Within ML-r2SCAN, YPtTc₂ (I4/mmm) is found to have a percentage of solar radiation absorbed by an opaque slab of 35.5 %. NbCrMoGa (F4̄3m) was studied in ML-r2SCAN, where its percentage of solar radiation absorbed by an opaque slab equals 41.0 %.